CaZrO3 (calcium zirconate) [I4_1/a]
functional: ML-r²SCAN
remark: without LO-TO splitting
highest phonon wavenumber at q = 0 (without LO–TO splitting): 745 cm^-1

La6RhO12 [R-3]
functional: ML-r²SCAN
remark: without LO-TO splitting
highest phonon wavenumber at q = 0 (without LO–TO splitting): 617 cm^-1

ErNi2ScO5 [P2_1/c]
functional: ML-r2SCAN+U
remark: without LO-TO splitting
highest phonon wavenumber at q = 0 (without LO–TO splitting): 657 cm^-1

Cd2InB3F16 [C2/m]
functional: ML-r²SCAN
remark: without LO-TO splitting
highest phonon wavenumber at q = 0 (without LO–TO splitting): 1167 cm^-1

Sr4As2S [Fd-3m]
functional: ML-r2SCAN+rVV10
remark: without LO-TO splitting
highest phonon wavenumber at q = 0 (without LO–TO splitting): 236 cm^-1

SrCaMnTiO6 [Pma2]
functional: ML-r2SCAN+U
remark: without LO-TO splitting
highest phonon wavenumber at q = 0 (without LO–TO splitting): 825 cm^-1

Lu3SbO7 [Cmcm]
functional: ML-r²SCAN
remark: without LO-TO splitting
highest phonon wavenumber at q = 0 (without LO–TO splitting): 820 cm^-1

Sc3Ir4Mg [R-3m]
functional: ML-r²SCAN
remark: without LO-TO splitting
highest phonon wavenumber at q = 0 (without LO–TO splitting): 330 cm^-1

Cs2UAs2O9 [Pmmn]
functional: ML-r²SCAN
remark: without LO-TO splitting
highest phonon wavenumber at q = 0 (without LO–TO splitting): 985 cm^-1

Sm2CdPdO6 [Cc]
functional: ML-r²SCAN
remark: without LO-TO splitting
highest phonon wavenumber at q = 0 (without LO–TO splitting): 622 cm^-1

Ta6TiNb9Zn3Mo [Cmmm]
functional: ML-r²SCAN
remark: without LO-TO splitting
highest phonon wavenumber at q = 0 (without LO–TO splitting): 259 cm^-1

Mg4CrRhV2O12 [Pca2_1]
functional: ML-r2SCAN+U
remark: without LO-TO splitting
highest phonon wavenumber at q = 0 (without LO–TO splitting): 795 cm^-1

ZrMn2GeSe5 [P4122]
functional: ML-HSEsol
remark: without LO-TO splitting
highest phonon wavenumber at q = 0 (without LO–TO splitting): 249 cm^-1

InGa3P4 [P-43m]
functional: ML-r2SCAN+rVV10
remark: without LO-TO splitting
highest phonon wavenumber at q = 0 (without LO–TO splitting): 371 cm^-1

TaSb [P3m1]
functional: ML-r²SCAN
remark: without LO-TO splitting
highest phonon wavenumber at q = 0 (without LO–TO splitting): 213 cm^-1

Y3Al5O12 (YAG) [Ia-3d]
functional: ML-r²SCAN
remark: without LO-TO splitting
highest phonon wavenumber at q = 0 (without LO–TO splitting): 858 cm^-1